Learned estimates of DFT results for possibly hypothetical materials.

ML-r2SCAN+rVV10 with HSE06 band edges run on triclinic HfZrO4(001) [baddeleyite (001)] on an ErNiSb(100) substrate (remark: 4f levels left out) finished: valence band lineup (film measured from the substrate) = -4.30 eV
ML-HSE06 hybrid DFT run on Fr7RbCa4H16 (P1) finished: high-frequency dielectric constant = 3.12
ML-r2SCAN meta-GGA run on tetragonal Pd5CuAg2 (I4/mmm) finished: predicted VBM–CBM gap = 0.00 eV
ML-r2SCAN meta-GGA run on Pd3Sn deposited on HfO2 (remark: a learned potential made the glass) finished: work of separation W_sep without relaxation = 0.82 J m-2
ML-r2SCAN meta-GGA run on AgNO2 (Imm2) finished: electron effective mass = 2.18 m₀
ML-r2SCAN meta-GGA run on TiPt3 on ZnTe(001) finished: areal energy density of the interface = 1.05 J m-2
ML-r2SCAN meta-GGA run on Ni2In on a c-BN(001) substrate finished: areal energy density of the interface = 4.21 J m-2
ML-r2SCAN meta-GGA run on orthorhombic Na5In (Cmmm), (1 3 1)-oriented surface finished: surface energy σ = 0.29 J m-2
ML-r2SCAN meta-GGA run on orthorhombic BaSr2Al2Ge2 (Immm) finished: predicted VBM–CBM gap = 0.00 eV
ML-r2SCAN meta-GGA run on Ca3TiIn3Cu8Sn (Pm) finished: predicted VBM–CBM gap = 0.00 eV
ML-r2SCAN meta-GGA run on Li on β-Ga2O3(100) finished: areal energy density of the interface = -6.17 J m-2
ML-r2SCAN+U run on Sr2Ti6O13 (C2/m), neutral Sr vacancy, Sr-rich finished: energy of formation = 3.73 eV
ML-GW (G0W0@r2SCAN) run on monoclinic CoMo2Sb2O10 (C2/c) finished: predicted VBM–CBM gap = 2.54 eV
ML-r2SCAN+rVV10 with HSE06 band edges run on cubic TaN(100)/MgCN2(11-20) stack (remark: this method failed a lab check) finished: n-type Schottky barrier = 1.48 eV
ML-r2SCAN meta-GGA run on Zr3MoLiSb7 (P3m1) finished: predicted VBM–CBM gap = 0.00 eV
ML-BEEF-vdW, on RPBE's structures run on Fe3Cd4Ge2 (P-3m1), (01-13) surface finished: E_ads(O) from BEEF-vdW = -0.08 eV